Calculated results with some random noise added

approximate HSE06 gives one Zr atom in place of a host Hf atom adjacent to substitutional F on the O site in polar orthorhombic HfO2 a binding energy (attraction positive) for F_O(+1) + Zr_Hf(0) → F_O–Zr_Hf(+1) of 0.1 eV.
approximate HSE06 gives the nearest-neighbour configuration of one C atom in place of a host N atom and a single In atom replacing Ga in wurtzite GaN [P63mc] a binding energy (positive if they attract) (C_N(-1) + In_Ga(0) → C_N–In_Ga(-1)) of 0.22 eV.